Output of a DFT surrogate for possibly hypothetical materials (not first-principles results)

According to ML-r2SCAN+rVV10 and PBEsol+U, LiVP2S6 (space group P2/c) has a static dielectric constant κ of 11.5.

According to ML-r²SCAN, FeRh4PtGa2 (space group F-43m, #216) has an incompressibility of 227 GPa.

At the ML-r2SCAN+rVV10 level, CsCaInCl6 (space group P312, #149) shows a mh of 13.5 m0.

At the ML-RPBE level, a (021)-oriented surface of Dy3N3Cu (space group Cmcm, #63) shows a RPBE ΔE_ads(*C) of 2.70 eV.

According to ML-r2SCAN+rVV10 with HSE06 band edges, a film of Ir(111) on BaO(110) has a ΦBn of 1.34 eV.

According to ML-r2SCAN+rVV10, Rb2CeAcSe4 (space group P2/m) has a me* of 24.2 m0.

At the ML-r2SCAN+rVV10 level, amorphous As20Se33Te47 (remark: a learned potential made the glass) shows an energy of formation from the elements of 0.08 eV atom⁻¹.

According to ML-r²SCAN, Co0.7Pt0.3 amorphous alloy (remark: a learned potential made the glass) has an energy of formation from the elements of -0.01 eV atom⁻¹.

According to ML-r2SCAN+rVV10 with HSE06 band edges, a film of rhombohedral Al2O3(0001) on GeS(100) has a valence-band edge of Al2O3 above that of GeS of -2.53 eV.

According to ML-r²SCAN, V7Fe3NiPdRu9 (space group P4/mmm, #123) has an incompressibility of 238 GPa.

According to ML-r2SCAN+rVV10 with HSE06 band edges, P-3m1 CaZn2As2(0001) on R-3 In6WO12(0001) has a valence-band edge of CaZn2As2 above that of In6WO12 of 3.56 eV.

At the ML-r²SCAN level, amorphous Y2O3-doped TiO2 (22 mol% Y2O3) (remark: a learned potential made the glass) shows a DC dielectric constant of 25.7.

According to ML-r2SCAN+rVV10, a-GeO2-Al2O3-SiO2 (29 mol% Al2O3 and 9 mol% SiO2, balance GeO2) (remark: a learned potential made the glass) has a Young's modulus E of 91 GPa.

At the ML-r²SCAN level, Lu2CuSn2Au (space group C222) shows a plasma energy ħω_p of 1.58 eV.

At the ML-r2SCAN+U+rVV10 level, CrSF (space group P-3, #147) shows an incompressibility of 47.1 GPa.

At the ML-r2SCAN+rVV10 level, the (010) surface of CsRbZrTe3 (space group Pbcm) (from the bulk band edges) shows a VBM depth below vacuum of 3.16 eV.